Estimates from a network trained on simulations for known or invented materials:

compound	space group	case	theory	remark	result
Ni2PdSe4	P-1	-	ML-DFT (r2SCAN)	-	elastic constant C12 59 GPa
ordered Sr0.75Ca0.25O	Cmmm	Co replacing Ca, under the most favorable growth conditions for the defect	ML-r2SCAN with HSE06 band edges	further charges may be stable	formation energy (charge +2, Fermi level at VBM) -1.47 eV